Estimates, from a fitted model

For each compound: ML-estimated Debye temperature [K]; ML-estimated heat of formation [eV/atom]
CCo$_{6}$Ni$_{6}$ (space group Fd$\bar{3}$m) = 437 -0.01
Ba$_{2}$Er$_{2}$Fe$_{4}$LiO$_{13}$ = 458 -2.50
Zn$_{0.7}$Cd$_{2.3}$As$_{2}$ = 197 -0.15
PRu$_{3}$ = 336 -0.32
EuGa5Rh = 289 -0.60
FNiO$_{4}$SrV = 425 -2.61
Ge$_{2}$MgPr = 322 -0.66
As$_{2}$CoK$_{2}$ = 202 -0.46
Ca$_{3}$GaP$_{3}$ = 381 -1.15
B$_{2}$Si$_{2}$Y (space group P4/mbm) = 580 -0.52
Li$_{0.06}$Fe$_{1.23}$Ag$_{0.94}$O$_{3}$ = 319 -1.09
Al$_{4}$Ge$_{2}$LaRh = 372 -0.67
SrHf5Sn4As2Rh2 = 259 -0.80
Ni$_{0.83}$Co$_{0.17}$S$_{2}$ = 431 -0.43
CdN$_{2}$Si (space group I$\bar{4}$2d) = 552 -0.72
Si2OsPt = 311 -0.56
CSiTa$_{2}$ = 406 -0.61
Ga$_{3}$Ni$_{1.9}$Fe$_{0.1}$B$_{2}$C$_{2.9}$ = 453 -0.12
Gd$_{3}$Ir$_{4}$P$_{4}$ (space group I$\bar{4}$3m) = 252 -1.15
Na$_{0.5}$Ni$_{0.7}$Co$_{0.3}$O$_{2}$ = 427 -1.28
Ho$_{0.3}$Sr$_{0.7}$Pd$_{3}$P = 239 -0.89
Hf$_{2}$La$_{3}$Ni$_{3}$Si$_{9}$ = 408 -0.79
GaPdYb (space group P$\bar{6}$2m) = 207 -0.84
B$_{4}$CrMg = 1000 -0.38